Machine-learning estimates, not calculations

When hafnium diboride (11-20) deposited on thallium indium diselenide (100) is calculated with ML-r2SCAN+rVV10 (remark: this method failed a lab check: work of separation), the ideal work of separation is 1.5 J m-2.
We ran ML-r2SCAN+rVV10 on the antimony(0001)/corundum-structured indium oxide (11−20) interface (remark: this method failed a lab check: a work of adhesion's change between two substrates) and found that its ideal work of separation is 0.5 J m-2.
When tetrairon nitride (111) deposited on lithium(110) is calculated with ML-r2SCAN+rVV10, the ideal work of separation is 2.3 J m-2.
We ran ML-r2SCAN+rVV10 on P63/mmc Ru(10-11) on Pnma LaGaO3(110) (remark: this method failed a lab check: work of separation) and found that its ideal work of separation is 1.7 J m-2.
We ran ML-r2SCAN+rVV10 on ZrW2(111) deposited on Gd2BiO2(001) and found that its ideal work of separation is 3.3 J m-2.
We ran ML-r2SCAN+rVV10 on niobium carbide (100) deposited on ScPd3(100) and found that its ideal work of separation is 2.5 J m-2.
When thorium(110) deposited on yttrium phosphate (110) is calculated with ML-r2SCAN+rVV10 (remark: this method failed a lab check: work of separation), the ideal work of separation is 1 J m-2.
We ran ML-r2SCAN+rVV10 on SrAg5(0001) deposited on tantalum disilicide (0001) and found that its ideal work of separation is 2.3 J m-2.
When Fm-3m Au(110) on I-42m V3S(110) is calculated with ML-r2SCAN+rVV10, the ideal work of separation is 2.6 J m-2.
When Fd-3m LiGa(111) on Fm-3m AcH2(111) is calculated with ML-r2SCAN+rVV10, the ideal work of separation is 1.2 J m-2.
We ran ML-r2SCAN+rVV10 on pentavanadium trisilicide (100) deposited on HfRu(100) and found that its ideal work of separation is 6.1 J m-2.
When Fm-3m CoSi2(110) on Fm-3m TbAs(100) is calculated with ML-r2SCAN+rVV10, the ideal work of separation is 1.6 J m-2.
We ran ML-r2SCAN+rVV10 on platinum silicide (101) deposited on strontium fluoride (111) (remark: this method failed a lab check: work of separation) and found that its ideal work of separation is 0.6 J m-2.
We ran ML-r2SCAN+rVV10 on PtAl(111) deposited on cadmium fluoride (111) (remark: this method failed a lab check: work of separation) and found that its ideal work of separation is 1.1 J m-2.
We ran ML-r2SCAN+rVV10 on indium(110) deposited on sodium magnesium fluoride (101) (remark: this method failed a lab check: work of separation) and found that its ideal work of separation is 0.3 J m-2.
We ran ML-r2SCAN+rVV10 on hafnium germanate (001) deposited on monoclinic HZO(001) [ferroelectric hafnia (100)] and found that its ideal work of separation is 3.5 J m-2.
We ran ML-r2SCAN+rVV10 on cobalt disilicide (110) deposited on trichromium silicide (110) and found that its ideal work of separation is 5.2 J m-2.
When Pnma Ni2Ge(001) on P63mc GaN(11-20) is calculated with ML-r2SCAN+rVV10 (remark: this method failed a lab check: work of separation), the ideal work of separation is 2.1 J m-2.
When Co2FeAl(110) deposited on CaGeN2(001) is calculated with ML-r2SCAN+rVV10 (remark: this method failed a lab check: work of separation), the ideal work of separation is 2.6 J m-2.
We ran ML-r2SCAN+rVV10 on dihafnium silicide (101) deposited on tantalum disulfide (0001) and found that its ideal work of separation is 2.1 J m-2.
We ran ML-r2SCAN+rVV10 on Co(0001) on CeO2(110) (fluorite structure) (remark: this method failed a lab check: a work of adhesion's change between two substrates) and found that its ideal work of separation is 1.6 J m-2.
We ran ML-r2SCAN+rVV10 on TiAl(101) on Zr-ended SrZrO3(010) (orthorhombic perovskite structure) (remark: this method failed a lab check: a work of adhesion's change between two substrates) and found that its ideal work of separation is 1.6 J m-2.
We ran ML-r2SCAN+rVV10 on sodium sulfide (111) deposited on RbYS2(11-20) and found that its ideal work of separation is 0.5 J m-2.
We ran ML-r2SCAN+rVV10 on titanium trialuminide (112) deposited on cesium bromide (110) (remark: this method failed a lab check: work of separation) and found that its ideal work of separation is 0.4 J m-2.
We ran ML-r2SCAN+rVV10 on Nb2B3(010) deposited on strontium zinc oxide (101) (remark: this method failed a lab check: work of separation) and found that its ideal work of separation is 2.6 J m-2.
When gallium fluoride (01-12) deposited on tantalum oxynitride (100) is calculated with ML-r2SCAN+rVV10, the ideal work of separation is 2 J m-2.
We ran ML-r2SCAN+rVV10 on Pnma Ca3SiO(001) on F-43m ScPtSb(110) and found that its ideal work of separation is 1.5 J m-2.
We ran ML-r2SCAN+rVV10 on Ibam SiSe2(110) on Cmcm BaZnOS(010) and found that its ideal work of separation is 0.2 J m-2.
When indium(101) deposited on FeAl3Si2(001) is calculated with ML-r2SCAN+rVV10, the ideal work of separation is 1.8 J m-2.
When Co2AlSi2(0001) deposited on copper diselenide (010) is calculated with ML-r2SCAN+rVV10, the ideal work of separation is 1.1 J m-2.
When Zr3AlN(001) deposited on LaMg(110) is calculated with ML-r2SCAN+rVV10, the ideal work of separation is 2.1 J m-2.
When I4/mmm In(110) on Pmc21 ScAlN2(010) [wurtzite (10-10)] is calculated with ML-r2SCAN+rVV10 (remark: this method failed a lab check: work of separation), the ideal work of separation is 1.4 J m-2.